Estimated by a model fitted to DFT

B-terminated aluminium diboride-type YB2(0001)–AgMg(110) interface | ML-estimated r2SCAN+rVV10 (remark: this method has passed no lab check, and failed one on pairs that react) | interface separation energy: 3.39 J/m^2
V3Sb(111)/RbSmS2(0001) stack | ML-estimated r2SCAN+rVV10 (remark: this method failed a lab check: work of separation) | work of separation per unit area: 0.39 J/m^2